Output of a DFT surrogate for real and hypothetical materials (not first-principles results).

* In3AlSb2As2 [P1]: ML-r²SCAN+rVV10 hole effective mass mp* 0.34 m_e
* La3TaGaFe2 [No. 64]: ML-GGA-PBEsol bulk modulus B0 64 GPa
* InGdP4 [No. 125]: ML-r²SCAN+rVV10 predicted electronic band gap 0.12 eV
* Na2La2TiS6 [No. 12]: ML-r²SCAN CBM effective mass 2.8 m_e
* ZnIn2Se4 in bilayer form: ML-r²SCAN+rVV10 (remark: this method failed a lab check) work of adhesion 0.340 J/m2
* amorphous La71Si29 oxynitride with 12% N: ML-r²SCAN (remark: a learned potential made the glass) form. energy -3.21 eV per atom
* Y(10-10)/PtS2 monolayer contact: ML-r²SCAN+rVV10 unrelaxed interfacial cleavage energy 5.84 J/m2
* Ba3Ni3PO10 [No. 36]: ML-HSE predicted electronic band gap 1.72 eV
* Sr2OTe [P4/nmm], at 300 K: ML-r²SCAN+rVV10 κ_lat without phonon-isotope scattering 4.4 W/(m K)
* hexagonal close-packed Os(10-10)/monoclinic HfS3(001): ML-r²SCAN+rVV10 with HSE06 band edges (remark: this method failed a lab check) n-type Schottky barrier 0.20 eV
* monolayer Bi2Te3 on Bi(01-12): ML-r²SCAN+rVV10 unrelaxed interfacial cleavage energy 0.35 J/m2
* LuIr2 [Fd-3m]: ML-r²SCAN intraband plasma frequency 2.74 eV